Surrogate-model predictions for possibly hypothetical materials (not simulated directly)

Q: What does ML-HSE06 + spin-orbit coupling give for In0.8125Ga0.1875As0.5P0.5/In0.1875Al0.8125As0.6875Sb0.3125 on GaSb(001) (remark: this method failed a lab check)?
A: The electron barrier from In0.8125Ga0.1875As0.5P0.5 into In0.1875Al0.8125As0.6875Sb0.3125 is 0.84 eV.

Q: What does ML-r²SCAN with HSE06 band edges give for Ti2AlN/Ge(001) (remark: this method failed a lab check)?
A: The n-SBH is 0.47 eV.

Q: What does ML-r²SCAN give for hexagonal Mg-Au-Ga compound MgAu2Ga(10-10) surface (space group P6_3/mmc, #194)?
A: The specific surface energy is 1.01 J/m².

Task: estimate the ML-r²SCAN result for tetragonal HoSe2 (holmium selenide) (space group P4/nmm, #129).
Answer: bulk elastic modulus 84 GPa

Task: estimate the ML-r²SCAN+U result for triclinic Li2Cr4Ge4O13 (space group P-1, #2).
Answer: modulus of rigidity 48.4 GPa

Q: What does ML-r²SCAN give for Ti4V11 (space group P42/mnm)?
A: The plasma energy is 1.71 eV.

Task: estimate the ML-r²SCAN result for Pd in Ti at 500 K.
Answer: segregation free energy at grain boundaries (ΔF_seg) -0.33 eV

Task: estimate the ML-r²SCAN+rVV10 result for orthorhombic CsIn7S9 (cesium indium sulfide) (space group Pmmn, #59).
Answer: modulus of rigidity 16.9 GPa

Task: estimate the ML-r²SCAN result for monoclinic Ru-Al compound Ru3Al(001) surface (space group P2_1/m, #11).
Answer: vacuum work function 4.57 eV

Task: estimate the ML-r²SCAN+rVV10 with HSE06 band edges result for a film of InAs(110) on cubic HfO2(110), lattice match 2.
Answer: hole barrier from InAs into HfO2 2.84 eV

Task: estimate the ML-r²SCAN result for the (0001) surface of Hf8ScAg3Pd12 (space group R3m).
Answer: vacuum work function 4.07 eV

Task: estimate the ML-r²SCAN+U and HSE06 result for monoclinic KLa2O(HPO4)(PO4) (space group P2_1/m, #11).
Answer: optical dielectric constant 2.89

Q: What does ML-r²SCAN give for monoclinic Mn-Cr-Ni compound Mn3CrNi6 (space group Cm, #8)?
A: The bulk elastic modulus is 162 GPa.

Q: What does ML-r²SCAN+rVV10 give for the (10-12) surface of trigonal TlBiCdBr6 (thallium bismuth cadmium bromide) (space group P-31c, #163) (from the bulk band edges)?
A: The VBM depth below vacuum is 6.64 eV.

Q: What does ML-r²SCAN give for tetragonal Ce-Fe-Sn compound CeFe2Sn2(110) surface (space group P4/nmm, #129)?
A: The vacuum work function is 3.89 eV.

Task: estimate the ML-r²SCAN and r²SCAN+rVV10 result for MoO2F2 (space group Cmcm).
Answer: optical dielectric constant 3.40